Calculated results with some random noise added

At the approximate HSE06 level, the Cl_i defect directly beside a single Te atom replacing Si in silicon shows a binding energy for Te_Si(0) + Cl_i(+1) → Te_Si–Cl_i(+1) of 1.04 eV.
According to approximate HSE06, the C_O substitutional defect directly beside an empty O lattice site in corundum (Al2O3) (remark: C_O–v_O(+4) may not be converged) has a binding energy (positive if they attract) (C_O(+2) + v_O(+2) → C_O–v_O(+4)) of 0.02 eV.
According to approximate HSE06, N on O's site next to Sr on Hf's site in HfO2 in Pca21 has a binding energy (positive if they attract) (between neutral defects) of 2.55 eV.
At the approximate HSE06 level, the Si_Hf-Sr_Hf complex in Hf0.5Zr0.5O2 in hafnia's polar orthorhombic form, with Hf and Zr in alternate (001) planes (remark: some electrons of Si_Hf(-2) may be the host's own) shows a binding energy (positive if they attract) (Fermi level at the conduction band's bottom) of -0.47 eV.
According to approximate HSE06, the nearest-neighbour pair of interstitial Ga and one B atom in place of a host Ga atom in hexagonal GaN (remark: the host may rearrange around B_Ga–Ga_i(-1)) has a binding energy of the pair in charge state -1 of 3.71 eV.